Estimates, from a fitted model

For each compound: ML-estimated energy gap [eV]; ML-estimated melting point [kelvin]; ML-estimated volume per atom [Å³]; ML-estimated Debye temperature [K]
Ga0.3In0.7P is 1.7 1302 23.8 330
K3ClO is 3.2 930 26.5 270
Ho0.19Lu0.81VO4 is 3.7 2015 12.98 410
LiMoO3 is 1.1 1375 10.42 540
Cd0.8In2.1Ag0.092Cu0.008Te4 is 1.0 1013 34.4 160
PbAl2S4 is 2.8 1315 23.0 250
ScAg0.85Cu0.15P2Se6 is 1.5 1045 24.2 190
Mg0.97Ni0.03F2 is 9.6 1507 10.81 640